Predictions of a model fitted to DFT for possibly hypothetical materials (not simulated directly)

When amorphous Al81As13Sn6 oxide is calculated with ML-r2SCAN+rVV10 (remark: a learned potential made the glass), the formation energy is -2.87 eV atom⁻¹.